Estimates for ideal, clean interfaces

Within surrogate r²SCAN+rVV10, Pm-3m NdHg(100) on P63mc ZnO(10-10) (remark: this method failed a lab check: work of separation) is found to have a work of separation of 2.36 J m-2.
Within surrogate r²SCAN+rVV10, cubic iridium(111) on cubic scandium antimonide (100) is found to have a work of separation of 2.98 J m-2.
Within surrogate r²SCAN+rVV10, cubic MgAu(111) on orthorhombic Ru5Si3(010) is found to have a work of separation of 2.94 J m-2.
rhodium(111) in contact with Si-ended pentatungsten trisilicide (110) was studied in surrogate r²SCAN+rVV10 (remark: this method has passed no lab check, and failed one on pairs that react), where its work of separation equals 4.7 J m-2.
hexagonal magnesium(10-11) on tetragonal Cu2HgSiTe4(001) was studied in surrogate r²SCAN+rVV10 (remark: this method failed a lab check: work of separation), where its work of separation equals 0.86 J m-2.
I4/mcm CuAl2(211) on Fm-3m YH2(111) was studied in surrogate r²SCAN+rVV10, where its work of separation equals 1.78 J m-2.
Within surrogate r²SCAN+rVV10, hexagonal molybdenum ditelluride (0001) on rhombohedral sodium yttrium sulfide (0001) is found to have a work of separation of 0.27 J m-2.
L12 VRh3(110) on rhombohedral Y6WO12(10-11) was studied in surrogate r²SCAN+rVV10 (remark: this method failed a lab check: work of separation), where its work of separation equals 2.26 J m-2.
trigonal Co2AlSi2(0001) on hexagonal YCu5(10-10) was studied in surrogate r²SCAN+rVV10, where its work of separation equals 3.19 J m-2.
Pnma MoO3(100) on Fm-3m SrTe(100) was studied in surrogate r²SCAN+rVV10, where its work of separation equals 0.55 J m-2.
rock-salt terbium arsenide (100) on hexagonal Ti2AlC(0001) was studied in surrogate r²SCAN+rVV10, where its work of separation equals 2.61 J m-2.
Within surrogate r²SCAN+rVV10, aluminum(111) in contact with Zr-ended calcium zirconate (010) (remark: this method failed a lab check: a work of adhesion's change between two substrates) is found to have a work of separation of 1.3 J m-2.
Pbam Bi2Al4O9(100) on Fd-3m MgAl2O4(110) was studied in surrogate r²SCAN+rVV10, where its work of separation equals 1.17 J m-2.
R-3m Al4C3(0001) on Fm-3m TbN(100) was studied in surrogate r²SCAN+rVV10, where its work of separation equals 1.32 J m-2.
Ir(001) on B-ended NbB2(0001) (aluminium diboride structure) was studied in surrogate r²SCAN+rVV10 (remark: this method has passed no lab check, and failed one on pairs that react), where its work of separation equals 5.16 J m-2.
Pm-3m Ti3AlN(100) on Pbca PdSe2(001) was studied in surrogate r²SCAN+rVV10 (remark: this method failed a lab check: work of separation), where its work of separation equals 2.44 J m-2.
Within surrogate r²SCAN+rVV10, orthorhombic antiperovskite Sr3SiO(100) on orthorhombic SrGd2O4(001) is found to have a work of separation of 1.09 J m-2.
Within surrogate r²SCAN+rVV10, tetragonal zirconia(001) on β-BaB2O4(11-20) is found to have a work of separation of 1.18 J m-2.
Fm-3m Pd(100) on P63/mcm Hf5Al3N(10-10) was studied in surrogate r²SCAN+rVV10, where its work of separation equals 5.33 J m-2.
Within surrogate r²SCAN+rVV10, orthorhombic BaAu2P4(001) on cubic gallium phosphide (110) is found to have a work of separation of 1.04 J m-2.
Within surrogate r²SCAN+rVV10, cubic zirconium nitride (100) on cubic Ta3Al2C(100) is found to have a work of separation of 3.51 J m-2.
Fd-3m LuRh2(110) on Pnma ZrPtGe(100) was studied in surrogate r²SCAN+rVV10, where its work of separation equals 4.36 J m-2.
orthorhombic divanadium carbide (110) on tetragonal tantalum phosphide (103) was studied in surrogate r²SCAN+rVV10, where its work of separation equals 4.09 J m-2.
cubic TaIr3(111) on cubic yttrium dodecaboride (111) was studied in surrogate r²SCAN+rVV10, where its work of separation equals 6.2 J m-2.
P4/mmm TiAl(101) on I4/mcm Mo5Si3(110) was studied in surrogate r²SCAN+rVV10, where its work of separation equals 3.91 J m-2.
Within surrogate r²SCAN+rVV10, α-Pt2Si(100) on orthorhombic molybdenum trioxide (100) (remark: this method failed a lab check: work of separation) is found to have a work of separation of 0.65 J m-2.
Pm-3n V3Ge(110) on I41/amd YSi2(001) was studied in surrogate r²SCAN+rVV10, where its work of separation equals 4.6 J m-2.
Within surrogate r²SCAN+rVV10, cubic Sc3InN(111) on AuCu3-type TmIn3(111) is found to have a work of separation of 2.55 J m-2.
Cmcm CrB(111) on Fm-3m ThN(111) was studied in surrogate r²SCAN+rVV10, where its work of separation equals 3.87 J m-2.
Within surrogate r²SCAN+rVV10, Pm-3m VIr3(100) on P4/mmm BaNb4O6(100) is found to have a work of separation of 3.99 J m-2.
Within surrogate r²SCAN+rVV10, rhombohedral nickel(II) sulfide (11-20) on tantalum nitride (11-20) (P-62m) is found to have a work of separation of 0.83 J m-2.
cubic ruthenium aluminide (100) on orthorhombic barium titanate (100) was studied in surrogate r²SCAN+rVV10 (remark: this method failed a lab check: work of separation), where its work of separation equals 2.63 J m-2.